Estimated by a model fitted to DFT

surrogate r2SCAN+rVV10 gives TaNi2(110)/Sm2O2Se(01-11) (remark: this method failed a lab check: work of separation) an interfacial work of separation of 1.87 J/m2.

surrogate r2SCAN+rVV10 predicts that P4/mmm CoPt(100) on F-43m GaAs(110) (remark: this method failed a lab check: work of separation) has an interfacial work of separation of 2.26 J/m2.

surrogate r2SCAN+rVV10 gives ZrTe2(0001)/cubic C(111) (remark: this method failed a lab check: work of separation) an interfacial work of separation of 1.05 J/m2.

surrogate r2SCAN+rVV10 predicts that Ta3Al2C(110)/Pd(111) has an interfacial work of separation of 5.21 J/m2.

surrogate r2SCAN+rVV10 gives the Pb(001)/MoN(0001) interface (remark: this method has passed no lab check, and failed one on pairs that react) an interfacial work of separation of 1.4 J/m2.

surrogate r2SCAN+rVV10 predicts that TiAl3(101)/In(101) has an interfacial work of separation of 2.06 J/m2.

surrogate r2SCAN+rVV10 gives PbSe(100)/hexagonal CdS(11-20) an interfacial work of separation of 0.41 J/m2.

surrogate r2SCAN+rVV10 gives Im-3m Na(110) on P4/mmm NbRu(101) an interfacial work of separation of 1.48 J/m2.

surrogate r2SCAN+rVV10 gives TiNiSn(110)/monoclinic Al2O3(100) an interfacial work of separation of 0.76 J/m2.

surrogate r2SCAN+rVV10 predicts that MgAl2Se4(0001)/MoSe2(0001) has an interfacial work of separation of 0.25 J/m2.

surrogate r2SCAN+rVV10 predicts that SnSe(010) (Cmcm)/CaCl2(100) has an interfacial work of separation of 0.19 J/m2.

surrogate r2SCAN+rVV10 gives TmAu(111)/Li3As(0001) (remark: this method failed a lab check: work of separation) an interfacial work of separation of 1.2 J/m2.

surrogate r2SCAN+rVV10 predicts that Hf3Te2(001)/ScAlN2(010) [wurtzite (10-10)] (remark: this method failed a lab check: work of separation) has an interfacial work of separation of 0.67 J/m2.

surrogate r2SCAN+rVV10 predicts that Pm-3n Nb3Pt(100) on I4/mmm WSi2(001) has an interfacial work of separation of 4.47 J/m2.

surrogate r2SCAN+rVV10 predicts that Pd3B(110)/Zr9S2(001) has an interfacial work of separation of 4.35 J/m2.

surrogate r2SCAN+rVV10 predicts that YRh2(111)/VRh3(110) has an interfacial work of separation of 4.53 J/m2.